Neural-network predictions:

With ML-r²SCAN and r²SCAN+rVV10, we obtain for SrAu2F6 (P-1) a static dielectric constant of 6.8.